Values estimated by a neural network for real and hypothetical materials:

We ran ML-r2SCAN+rVV10 on Pb (001)/La-terminated La2SiO5 (010) (remark: this method failed a lab check) and found that its interfacial cleavage energy is 0.5 J/m2. When V(110) on Mo-ended MoC(0001) (tungsten carbide structure) is calculated with ML-r2SCAN+rVV10 (remark: this method failed a lab check), the interfacial cleavage energy is 5.4 J/m2. When Ru(0001) on MoSi-ended Mo5Si3(110) (W5Si3 structure) is calculated with ML-r2SCAN+rVV10 (remark: this method failed a lab check), the interfacial cleavage energy is 5.0 J/m2. When Bi (0001)/N-terminated Ta2N (0001) is calculated with ML-r2SCAN+rVV10 (remark: this method failed a lab check), the interfacial cleavage energy is 0.5 J/m2. When TiN (001)/Sr-terminated SrVO3 (001) is calculated with ML-r2SCAN+rVV10 (remark: this method failed a lab check), the interfacial cleavage energy is 0.9 J/m2. We ran ML-r2SCAN+rVV10 on Ca (001)/BeO (11−20) (remark: this method failed a lab check) and found that its interfacial cleavage energy is 0.5 J/m2. We ran ML-r2SCAN+rVV10 on Zn (0001)/AlF3 (11−20) (remark: this method failed a lab check) and found that its interfacial cleavage energy is 0.2 J/m2. When RuAl(110) on HfGeO4(001) (scheelite structure) is calculated with ML-r2SCAN+rVV10 (remark: this method failed a lab check), the interfacial cleavage energy is 1.5 J/m2. We ran ML-r2SCAN+rVV10 on Li(110) on GaPO4(01−12) (berlinite structure) (remark: this method failed a lab check) and found that its interfacial cleavage energy is 2.0 J/m2. We ran ML-r2SCAN+rVV10 on Tl (0001)/ZnTiO3 (0001) (remark: this method failed a lab check) and found that its interfacial cleavage energy is 0.7 J/m2. We ran ML-r2SCAN+rVV10 on Ba (110)/β-gallia-structured Ga2O3 (010) (remark: this method failed a lab check) and found that its interfacial cleavage energy is 2.2 J/m2. When TiAl (101)/LiTaO3 (11−20) is calculated with ML-r2SCAN+rVV10 (remark: this method failed a lab check), the interfacial cleavage energy is 2.1 J/m2. When Mo (110)/Si-terminated Mo5Si3 (110) is calculated with ML-r2SCAN+rVV10 (remark: this method failed a lab check), the interfacial cleavage energy is 4.4 J/m2. When Ir (001)/MoSi-terminated Mo5Si3 (110) is calculated with ML-r2SCAN+rVV10 (remark: this method failed a lab check), the interfacial cleavage energy is 5.7 J/m2. We ran ML-r2SCAN+rVV10 on Cu3Au(111) on MgAl2O4(001) (spinel structure) (remark: this method failed a lab check) and found that its interfacial cleavage energy is 0.7 J/m2. We ran ML-r2SCAN+rVV10 on Ag (001)/B-terminated Mo2B (001) (remark: this method failed a lab check) and found that its interfacial cleavage energy is 2.4 J/m2.